Properties predicted by machine learning for possibly hypothetical materials (not first-principles results):

monoclinic PbZr$_2$O$_6$ (C2/m), at 300 K by ML-r²SCAN -> volumetric heat capacity at constant volume 2.47 MJ/(m³ K)
triclinic C$_{10}$H$_8$N$_2$OS$_2$ (P$\bar{1}$), at 300 K by ML-r²SCAN -> volumetric heat capacity at constant volume 1.63 MJ/(m³ K)
triclinic Fr$_2$Mn$_2$HgPtBr$_{12}$ (P$\bar{1}$), at 300 K by ML-r²SCAN+U -> volumetric heat capacity at constant volume 1.25 MJ/(m³ K)
ZnTiSn(PO4)3 (R3c), at 300 K by ML-r²SCAN+U -> volumetric heat capacity at constant volume 2.19 MJ/(m³ K)
orthorhombic Co$_5$Y$_3$O$_{12}$ (I2$_1$2$_1$2$_1$), at 300 K by ML-r²SCAN -> volumetric heat capacity at constant volume 2.84 MJ/(m³ K)
monoclinic GaV(PO$_4$)$_2$ (C2), at 300 K by ML-r²SCAN+U -> volumetric heat capacity at constant volume 2.19 MJ/(m³ K)
orthorhombic BaScAgSe$_2$S (Cmcm), at 300 K by ML-r²SCAN+rVV10 -> volumetric heat capacity at constant volume 1.62 MJ/(m³ K)
monoclinic Na$_8$YSi$_2$BiO$_{11}$ (P2$_1$), at 300 K by ML-r²SCAN -> volumetric heat capacity at constant volume 2.47 MJ/(m³ K)
rhombohedral NaVPO$_4$ (R$\bar{3}$m), at 300 K by ML-r²SCAN+U -> volumetric heat capacity at constant volume 2.52 MJ/(m³ K)
monoclinic Sr$_6$Li$_8$AlIr$_2$O$_{14}$ (Cm), at 300 K by ML-r²SCAN -> volumetric heat capacity at constant volume 2.68 MJ/(m³ K)
tetragonal CdGa$_2$GeN$_4$ (I$\bar{4}$2m), at 300 K by ML-r²SCAN -> volumetric heat capacity at constant volume 2.46 MJ/(m³ K)
trigonal YK$_2$InO$_4$ (P$\bar{3}$m1), at 300 K by ML-r²SCAN -> volumetric heat capacity at constant volume 2.32 MJ/(m³ K)
Ba4Sr2Cu3F18 (P21), at 300 K by ML-r²SCAN -> volumetric heat capacity at constant volume 2.43 MJ/(m³ K)
monoclinic Pr$_2$O$_2$(SO$_4$) (C2/c), at 300 K by ML-r²SCAN -> volumetric heat capacity at constant volume 2.25 MJ/(m³ K)
rhombohedral SrNi(SO$_4$)$_2$ (R$\bar{3}$), at 300 K by ML-r²SCAN+U -> volumetric heat capacity at constant volume 2.36 MJ/(m³ K)
trigonal MgSr$_2$Bi$_2$ (P$\bar{3}$m1), at 300 K by ML-r²SCAN+rVV10 -> volumetric heat capacity at constant volume 1.12 MJ/(m³ K)
tetragonal In$_2$AsTe$_4$ (P4/nnc), at 300 K by ML-r²SCAN+rVV10 -> volumetric heat capacity at constant volume 1.21 MJ/(m³ K)
In₂TiMoO₈ (P2, #3), for T = 300 K by ML-r²SCAN -> volumetric heat capacity at constant volume 2.71 MJ/(m³ K)
K2Rb6Pd3I6Br14 (I4/mmm), at 300 K by ML-r²SCAN+rVV10 -> volumetric heat capacity at constant volume 1.16 MJ/(m³ K)
monoclinic Mg$_2$NiTeO$_6$ (P2$_1$/c), at 300 K by ML-r²SCAN+U -> volumetric heat capacity at constant volume 2.94 MJ/(m³ K)
triclinic Mg$_2$V$_4$O$_9$ (P$\bar{1}$), at 300 K by ML-r²SCAN+U -> volumetric heat capacity at constant volume 3.02 MJ/(m³ K)
CsZnPO4 (P21/c), at 300 K by ML-r²SCAN -> volumetric heat capacity at constant volume 1.73 MJ/(m³ K)
monoclinic AuSeF (C2/m), at 300 K by ML-r²SCAN+rVV10 -> volumetric heat capacity at constant volume 1.93 MJ/(m³ K)
hexagonal Ca$_2$Mo$_3$O$_8$ (P6$_3$mc), at 300 K by ML-r²SCAN+U -> volumetric heat capacity at constant volume 2.33 MJ/(m³ K)